Surrogate-model predictions for materials that may not exist.

Calculations on Au$_4$Ga$_5$In$_5$Ca$_2$ (C2/m, monoclinic) with ML-r2SCAN yield a shear elastic modulus of 20.5 GPa.
Calculations on FeIn(111) surface (Fm$\bar{3}$m, cubic) with ML-r2SCAN+rVV10 yield a vacuum work function of 4.30 eV.
With an ML model of a dielectric-dependent hybrid with spin–orbit coupling, we obtain for Ca0.5Pb0.5HfO3/KTaO3 on SrZrO3(001) (remark: this method failed a lab check) a VBO (Ca$_{0.5}$Pb$_{0.5}$HfO$_3$ relative to KTaO$_3$) of 0.78 eV.
With ML-r2SCAN, we obtain for InGaAg4Au2 (Amm2) a plasma frequency ω$_p$ of 6.60 eV.
Calculations on SnAg$_2$BaSe$_2$S$_2$(100) surface (C2, monoclinic) (from the bulk band edges) with ML-r2SCAN+rVV10 yield an ionisation energy of 4.72 eV.
With ML-r2SCAN+rVV10, we obtain for bilayer ZnI$_2$ (remark: this method failed a lab check) a separation energy per unit area of 0.189 J m-2.
Calculations on Np$_3$Ga$_4$Se (P$\bar{4}$2$_1$m, tetragonal) with ML-r2SCAN+rVV10 yield a compression modulus of 73 GPa.
Calculations on Rb2MgTi2O6 (Imma) with ML-PBEsol+U (remark: without LO-TO splitting) yield a top zone-centre optical mode of 801 cm⁻¹.